InBiBa$_{2}$Se$_{5}$ [Cmc2$_{1}$], bismuth antisite on the indium site (Bi$_{\mathrm{In}}$), in the growth environment that most promotes this defect; ML-r2SCAN+rVV10 with HSE06 band edges (remark: further charges may be stable); formation energy ΔE$_{f}$ with the Fermi level at the center of the bandgap: 0.17 eV
BH$_{2}$CAsO$_{6}$ [P-31c]; ML-HSE06 hybrid DFT; optical dielectric constant: 2.60